# Surrogate-model predictions for known or invented materials

We ran ML-r2SCAN+rVV10 on Ba₅Ge₄AsP₅ (P2₁/c, monoclinic) (remark: without LO-TO splitting) and found that its highest Γ-point phonon frequency is 369 1/cm.
We ran ML-r2SCAN+U on MgCdPu₂O₈ (Cmmm, orthorhombic) (remark: without LO-TO splitting) and found that its highest Γ-point phonon frequency is 737 1/cm.
We ran ML-HSEsol on CoSiTe (P21/c) (remark: without LO-TO splitting) and found that its highest Γ-point phonon frequency is 446 1/cm.
We ran ML-DFT (r2SCAN) on BiNbO4 (Pnna) (remark: without LO-TO splitting) and found that its highest Γ-point phonon frequency is 870 1/cm.
We ran ML-DFT (r2SCAN) on Ag₂B₆SeS₉ (C2, monoclinic) (remark: without LO-TO splitting) and found that its highest Γ-point phonon frequency is 779 1/cm.
When AgMg2GaSe4 (I-42m) is calculated with ML-r2SCAN+rVV10 (remark: without LO-TO splitting), the highest Γ-point phonon frequency is 294 1/cm.
When CsAsS2 (C2/m) is calculated with ML-HSEsol (remark: without LO-TO splitting), the highest Γ-point phonon frequency is 452 1/cm.
We ran ML-DFT (r2SCAN) on G-phase Ti₆Ni₁₆Ge₇ (remark: without LO-TO splitting) and found that its highest Γ-point phonon frequency is 340 1/cm.
When Ba₃Fe₂WO₉ (P3̄m1, trigonal) is calculated with ML-r2SCANh (remark: without LO-TO splitting), the highest Γ-point phonon frequency is 814 1/cm.
We ran ML-DFT (r2SCAN) on Mg₂PtO₄ (Cmmm, orthorhombic) (remark: without LO-TO splitting) and found that its highest Γ-point phonon frequency is 627 1/cm.
We ran ML-r2SCAN+rVV10 on FrAuBr₃ (I4/mmm, tetragonal) (remark: without LO-TO splitting) and found that its highest Γ-point phonon frequency is 239 1/cm.
When Zn₅Fe₂Co₁₀Ru₃N₅ (Cm, monoclinic) is calculated with ML-DFT (r2SCAN) (remark: without LO-TO splitting), the highest Γ-point phonon frequency is 688 1/cm.
When CsLaSnSe₃ (P2₁/m, monoclinic) is calculated with ML-r2SCAN+rVV10 (remark: without LO-TO splitting), the highest Γ-point phonon frequency is 191 1/cm.
When AgVSeO₆ (P312, trigonal) is calculated with ML-DFT (r2SCAN) (remark: without LO-TO splitting), the highest Γ-point phonon frequency is 723 1/cm.
When BaSrS2 (R-3m) is calculated with ML-r2SCAN+rVV10 (remark: without LO-TO splitting), the highest Γ-point phonon frequency is 240 1/cm.
We ran ML-DFT (r2SCAN) on sodium azanide (NaNH₂) (I4̄, tetragonal) (remark: without LO-TO splitting) and found that its highest Γ-point phonon frequency is 3586 1/cm.